# ML estimates (not simulated directly)

Y5Mn2As (I4/mcm); ML-r2SCAN; cohesive energy: 4.1 eV/atom
Zn$_5$CaGe$_7$ (Imm2, orthorhombic); ML-r2SCAN; cohesive energy: 2.8 eV/atom
Ti2SbO4 (P-1); ML-r2SCAN; cohesive energy: 6.0 eV/atom
triclinic O$_{14}$SSeSr$_{4}$W$_{2}$ (P-1, no. 2); ML-r2SCAN; cohesive energy: 5.6 eV/atom